Task: estimate the ML-r²SCAN with HSE06's shift result for a-Zr-Y-Si-O-N (cation ratio Zr:Y:Si = 72:19:9, N/(N+O) = 0.36) (remark: a learned potential made the glass; this method failed a lab check).
Answer: predicted Tauc band gap 3.4 eV

Task: estimate the ML-r²SCAN with HSE06's shift result for a-Y0.43La0.36Zr0.12Ga0.09Ox (remark: a learned potential made the glass; this method failed a lab check).
Answer: predicted Tauc band gap 5.1 eV

Task: estimate the ML-r²SCAN with HSE06's shift result for a-Si-Ca-Mg-O-N (cation ratio Si:Ca:Mg = 58:30:12, N/(N+O) = 0.5) (remark: a learned potential made the glass; this method failed a lab check).
Answer: predicted Tauc band gap 4.8 eV

Task: estimate the ML-r²SCAN with HSE06's shift result for a-Ge–Sb–Te–Se (10 at.% Ge, 22 at.% Sb, 26 at.% Te and 42 at.% Se) (remark: a learned potential made the glass; this method failed a lab check).
Answer: predicted Tauc band gap 1.1 eV